Estimated by a model fitted to DFT

Calculations on a film of NbGa3(101) on Ho(0001) with surrogate r²SCAN+rVV10 yield a work of separation of 3.2 J m⁻².

Calculations on a film of VN(100) on BeTe(110) with surrogate r²SCAN+rVV10 (remark: this method failed a lab check: work of separation) yield a work of separation of 0.4 J m⁻².

With surrogate r²SCAN+rVV10, we obtain for a film of BaZnOS(010) on tetragonal GeO2(110) a work of separation of 1.3 J m⁻².

Calculations on a film of Ni3Sn4(100) on LiBr(110) with surrogate r²SCAN+rVV10 (remark: this method failed a lab check: work of separation) yield a work of separation of 1 J m⁻².

Calculations on the Mg(0001)/Al2O3(11−20) (corundum type) interface with surrogate r²SCAN+rVV10 (remark: this method failed a lab check: a work of adhesion's change between two substrates) yield a work of separation of 1.1 J m⁻².

With surrogate r²SCAN+rVV10, we obtain for a film of VNi3(001) on K(100) a work of separation of 0.9 J m⁻².

With surrogate r²SCAN+rVV10, we obtain for a film of PdCoO2(0001) on MgBe2N2(10-11) (remark: this method failed a lab check: work of separation) a work of separation of 2.5 J m⁻².

Calculations on a film of LiPd(10-11) on LaTe(100) with surrogate r²SCAN+rVV10 yield a work of separation of 1.7 J m⁻².

With surrogate r²SCAN+rVV10, we obtain for a film of FeAl6(111) on YAg(100) a work of separation of 2.6 J m⁻².

Calculations on a film of ZrSi2(021) on TbZn(111) with surrogate r²SCAN+rVV10 yield a work of separation of 2.6 J m⁻².

Calculations on a film of YScO3(110) on LaRhO3(110) with surrogate r²SCAN+rVV10 yield a work of separation of 2.1 J m⁻².

Calculations on a film of Zr3Te(110) on LiPb(01-12) with surrogate r²SCAN+rVV10 yield a work of separation of 2.2 J m⁻².

Calculations on R3m InSe(0001) on Fm-3m Li2Te(111) with surrogate r²SCAN+rVV10 yield a work of separation of 0.2 J m⁻².

Calculations on P213 CoSi(111) on Pnnm CrB4(001) with surrogate r²SCAN+rVV10 yield a work of separation of 4 J m⁻².

With surrogate r²SCAN+rVV10, we obtain for a film of NiO(100) on RuAs2(101) a work of separation of 1.1 J m⁻².

Calculations on a film of monoclinic BiVO4(110) on SrS2(100) with surrogate r²SCAN+rVV10 yield a work of separation of 0.9 J m⁻².